Machine-learning estimates, not calculations

| Compound | Space group | System | Theory | Remark | Result |
|---|---|---|---|---|---|
| 3C-SiC | - | nearest-neighbor pair of I substituting for Si and Be substituting for Si | estimated HSE06 | shallow levels aren't counted | E(0/-1) − E_VBM 1.74 eV |
| wurtzite BeO | - | Be_O-Zr_Be complex | ML-HSE06 | shallow levels aren't counted | transition level above valence band (+4/+2) 2.22 eV |
| monoclinic HfO2 | - | N on O's site next to a vacancy of Hf | estimated HSE06 | shallow levels aren't counted | +3/+1 charge-state transition energy above the VBM 1.93 eV |
| wurtzite AlN | - | nearest-neighbor pair of substitutional niobium on the aluminum sublattice and magnesium in place of one aluminum atom | ML-HSE06 | shallow levels aren't counted | +1/0 thermodynamic level (from VBM) 3.49 eV |
| β-Ga2O3 | - | single Se atom replacing O adjacent to one F atom in an interstitial position | surrogate HSE06 | shallow levels aren't counted | transition level above valence band (+4/+3) 0.24 eV |
| wurtzite GaN | - | substitutional Cu on the Ga site and an interstitial K atom side by side | ML-HSE06 | shallow levels aren't counted | (0/-1) level measured from the valence band maximum 1.14 eV |
| zinc-blende ZnS | - | F_i defect next to F occupying one S site | surrogate HSE06 | shallow levels aren't counted | ε(0/-2) referenced to the valence band edge 3.34 eV |
| α-quartz SiO2 | - | single Si vacancy and a single Y atom replacing Si on neighbouring sites | estimated HSE06 | shallow levels aren't counted | -1/-2 level, VBM-referenced 4.47 eV |
| θ-Al2O3 | C2/m | Sn on Al's site next to interstitial H | ML-estimated HSE06 | shallow levels aren't counted | transition level above valence band (0/-2) 5.95 eV |
| tetragonal GeO2 | - | F at a site normally held by O directly beside one Sc atom in place of a host Ge atom | ML-estimated HSE06 | shallow levels aren't counted | position of the +1/0 level above the VBM 0.22 eV |
| Hf0.5Zr0.5O2 in hafnia's polar orthorhombic form, with Hf and Zr in alternate (001) planes | - | nearest-neighbour configuration of C on the O sublattice and substitutional S on the O site | estimated HSE06 | shallow levels aren't counted | ε(0/-2) − E_V 3.71 eV |
| baddeleyite (ZrO2) | - | nearest-neighbour configuration of Si occupying one O site and the Sn_Zr substitutional defect | ML-predicted HSE06 | shallow levels aren't counted | location of ε(-2/-4) above the valence band edge 4.93 eV |
| bixbyite Y2O3 | - | complex of substitutional boron on the yttrium sublattice and chlorine on the oxygen site | estimated HSE06 | shallow levels aren't counted | transition level above valence band (0/-1) 4.88 eV |
| crystalline InGaZnO4, with Ga and Zn ordered in rows | - | N atom occupying an O site beside substitutional Mg on the Ga sublattice | estimated HSE06 | shallow levels aren't counted | ε(-1/-2) referenced to the valence band edge 2.78 eV |
| C | Fd-3m | K interstitial with the Li interstitial as its nearest neighbour | estimated HSE06 | shallow levels aren't counted | location of ε(+1/0) above the valence band edge 3.44 eV |
| anatase TiO2 | I41/amd | N_O-W_Ti complex | surrogate HSE06 | shallow levels aren't counted | +7/+1 level, VBM-referenced 1.86 eV |